Predictions of a model fitted to DFT

orthorhombic Y$_5$SbAs$_4$ [Cmcm] | ML-HSE06 | predicted band gap 0.00 eV
trigonal GaI [P$\bar{3}$m1] | ML-DD-r2SCANH with spin-orbit coupling | predicted band gap 1.90 eV
orthorhombic Sc$_2$Te$_3$ [Pnma] | ML-HSE06 | predicted band gap 0.43 eV
La2H4Se [R-3m] | ML-HSE06 | predicted band gap 2.95 eV
monoclinic NiCdGeO$_4$ [P2$_1$/c] | ML-HSE06 | predicted band gap 2.88 eV
rhombohedral RaNbSbW$_3$O$_{14}$ [R3m] | ML-HSEsol | predicted band gap 4.32 eV
orthorhombic Rb$_2$LaCl$_5$ [Pnma] | ML-G0W0 with spin-orbit coupling | predicted band gap 8.00 eV
RbTlTe [Pnma] | ML-HSE06 | predicted band gap 1.76 eV
triclinic Nb$_2$PdN$_4$ [P$\bar{1}$] | ML-HSE06 | predicted band gap 0.04 eV
tetragonal BaCuSnGe$_2$ [I4mm] | ML-HSE06 | predicted band gap 0.00 eV
monoclinic Rb$_3$SbO$_4$ [P2/c] | ML-HSE06 | predicted band gap 3.50 eV
orthorhombic TbNdGe$_2$O$_7$ [Imma] | ML-G0W0 with spin-orbit coupling (remark: 4f levels left out) | predicted band gap 5.19 eV
monoclinic MgZn$_3$(SH)S$_3$Cl [P2$_1$/m] | ML-HSE06+D3 | predicted band gap 3.76 eV
Tl2H2S [C2/m] | ML-HSE06 | predicted band gap 1.60 eV
K3Dy3Cu3SbS9 [R-3m] | ML-HSE06 (remark: 4f levels left out) | predicted band gap 1.85 eV
triclinic Ca$_{16}$MnGe$_7$O$_{32}$ [P1] | ML-HSE06 | predicted band gap 3.54 eV
trigonal SrGe$_4$O$_9$ [P321] | ML-GW (G0W0@r2SCAN) | predicted band gap 6.17 eV
tetragonal AuRhSbO$_6$ [P4$_2$nm] | ML-HSE06 | predicted band gap 0.92 eV
rhombohedral BaMgLaCdSiHF$_4$ [R3m] | ML-HSE06 | predicted band gap 1.26 eV
orthorhombic LaSe$_2$O$_5$Br [C222$_1$] | ML-HSE06 | predicted band gap 4.53 eV
rhombohedral NdGa$_3$(BO$_3$)$_4$ [R3] | ML-HSE06 (remark: 4f levels left out) | predicted band gap 6.66 eV
tetragonal Li$_5$AgIn$_4$Y$_2$Te$_{12}$ [I$\bar{4}$] | ML-HSE06 | predicted band gap 2.21 eV
rhombohedral BeI$_3$ [R$\bar{3}$] | ML-HSE06 | predicted band gap 2.84 eV
orthorhombic KTlSiSeS$_2$ [P2$_1$2$_1$2$_1$] | ML-HSE06 | predicted band gap 3.13 eV
rhombohedral MgMoO$_4$ [R$\bar{3}$] | ML-GW (G0W0@r2SCAN) | predicted band gap 7.04 eV
orthorhombic Al$_{10}$Ga$_2$Cu$_2$O$_{19}$ [Pbcn] | ML-evGW0 | predicted band gap 4.36 eV
triclinic C$_{12}$H$_{13}$N$_3$O$_5$ [P$\bar{1}$] | ML-HSE06 | predicted band gap 3.11 eV
trigonal CeNi(VO$_4$)$_2$ [P$\bar{3}$m1] | ML-HSE06 | predicted band gap 2.93 eV
triclinic H$_{22}$C$_{14}$S$_2$NO$_8$F [P$\bar{1}$] | ML-HSE06 | predicted band gap 4.67 eV
TlFeF4 [P4/mmm] | ML-HSE06 | predicted band gap 3.64 eV
monoclinic Li$_8$H$_{14}$N$_2$O$_9$Ra [C2/c] | ML-HSE06 | predicted band gap 5.97 eV
triclinic C$_5$H$_{10}$Ta$_3$O$_4$P [P$\bar{1}$] | ML-HSE06 | predicted band gap 2.95 eV